Machine-learning estimates, not calculations

According to estimated r2SCAN+rVV10, RuAl(100) on top of Ru(0001) has a work of separation per unit area of 5.13 J/m2. At the estimated r2SCAN+rVV10 level, Zr3Si(100) on top of Rb3AuO(100) (remark: this method failed a lab check: work of separation) shows a work of separation per unit area of 1.87 J/m2.